Surrogate-model predictions for known or invented materials (not first-principles results)

Compound, Space group, Functional, Interband contribution to ε_2 at 2 eV
Ca₂GaFeNi₃Pd₂, Fm3̄m, ML-r2SCAN, 18.3
ScTaAs₅Pd, R3m, ML-r2SCAN, 21.6
Ba₁₂Ta₄Pt₄O₁₃, I4/mmm, ML-r2SCAN+rVV10, 3.24
ScMn₅, C2/m, ML-r2SCAN, 17.6